Estimates for ideal, clean interfaces

Formula & Functional & Remark & Work of separation [J/m^2] \\
\hline
Cmcm YGe3(010) covered by P6_3/mmc Co(10-11) & estimated r2SCAN+rVV10 & - & 3.73 \\
Pbca ZnSb(100) covered by P6/mmm YSi2(10-10) & estimated r2SCAN+rVV10 & this method failed a lab check: work of separation & 0.82 \\
Pm-3m Sc3InN(100) covered by Pm-3m TiRu(110) & estimated r2SCAN+rVV10 & - & 3.65 \\
P6_3mc CdSe(10-10) covered by Im-3m W(110) & estimated r2SCAN+rVV10 & this method failed a lab check: work of separation & 1.78 \\